Estimates for ideal, clean interfaces

cubic NbC (100)/fcc Pd (110) interface | ML-estimated r²SCAN+rVV10 | work of separation 3 J m⁻²
I4/mmm WSi2(110) on R-3m SnSb2Te4(0001) | ML-estimated r²SCAN+rVV10 (remark: this method failed a lab check: work of separation) | work of separation 1.6 J m⁻²